Estimated by a model fitted to DFT

[ML-HSE06] alpha-Al2O3 (R-3c), complex formed by interstitial F and interstitial Cl: pairing energy (energy cost of separating the pair) for neutral defects = 2.65 eV
[surrogate HSE06] c-BN, complex formed by interstitial Li and a substitutional Br impurity at the N site: pairing energy (energy cost of separating the pair) for neutral defects = 1.77 eV
[estimated HSE06] 4H-SiC (P63mc), Al on Si's site next to Pd on C's site: pairing energy (energy cost of separating the pair) for (Al(Si)–Pd(C))⁺ from Al(Si)⁻ + Pd(C)²⁺ = 1.55 eV
[ML-HSE06] CuAu-type GaInAs2, complex formed by interstitial Na and a substitutional Hf impurity at the In site, ordered alloy phase: pairing energy (energy cost of separating the pair) for (Hf(In)–Na(i))²⁺ from Hf(In)⁺ + Na(i)⁺ = -0.31 eV
[ML-estimated HSE06] monoclinic Ga2O3, complex formed by a substitutional Mo impurity at the Ga site and a substitutional Ca impurity at the Ga site: pairing energy (energy cost of separating the pair) for Fermi level at the host's own trapped hole's level = 0.57 eV
[surrogate HSE06] cubic BAs (F-43m), P on As's site next to W on B's site: pairing energy (energy cost of separating the pair) for (P(As)–W(B))⁻ from P(As)⁰ + W(B)⁰ + e⁻ = 0.53 eV
[ML-HSE06] baddeleyite (ZrO2), complex formed by interstitial Ni and a substitutional Al impurity at the Zr site: pairing energy (energy cost of separating the pair) for (Al(Zr)–Ni(i))⁰ from Al(Zr)⁻ + Ni(i)⁺ = 1.1 eV
[ML-HSE06] InP, complex formed by interstitial Cl and a substitutional Zr impurity at the In site: pairing energy (energy cost of separating the pair) for (Zr(In)–Cl(i))²⁺ from Zr(In)⁺ + Cl(i)⁺ = 0.02 eV
[estimated HSE06] zircon-type HfSiO4, complex formed by interstitial H and a substitutional C impurity at the Hf site: pairing energy (energy cost of separating the pair) for EF at midgap = 1.87 eV
[ML-predicted HSE06] GaN, complex formed by interstitial vanadium and a substitutional Si impurity at the Ga site: pairing energy (energy cost of separating the pair) for neutral defects = 0.29 eV
[ML-estimated HSE06] Si, complex formed by interstitial Cu and interstitial C: pairing energy (energy cost of separating the pair) for (C(i)–Cu(i))⁰ from C(i)⁻ + Cu(i)⁺ = 1.38 eV
[ML-estimated HSE06] 2H-MoS2, complex formed by interstitial F and a substitutional Cl impurity at the S site: pairing energy (energy cost of separating the pair) for (Cl(S)–F(i))⁻ from Cl(S)⁰ + F(i)⁻ = 0.26 eV